According to ML-r²SCAN with HSE06 band edges, H in an interstitial position in M-type TaHoO$_4$ (in the growth that favours it most) (remark: further charges may be stable) has a formation energy (E$_F$ = E$_g$/2) of 1.00 eV.

At the ML-r²SCAN level, Ga$_{10}$OI$_{10}$ (space group #1) shows a bulk elastic modulus of 9.8 GPa.

At the ML-r²SCAN+rVV10 level, amorphous Y$_2$O$_3$–ZrO$_2$ (36.1 mol% Y$_2$O$_3$, 63.9 mol% ZrO$_2$) (remark: a learned potential made the glass) shows an energy of formation of -3.76 eV/atom.

According to ML-r²SCAN, Rh$_3$VAl$_6$Zr (space group #1) has a predicted band gap of 0.00 eV.